# A fitted model's guesses for real and hypothetical materials (not simulated directly)

Crystal, Space group, Functional, Refractive index for 589 nm light polarised parallel to the c-axis
Ac1 Au1 H1 P1, P3m1, ML-r2SCAN shifted to the HSE06 gap, 4.24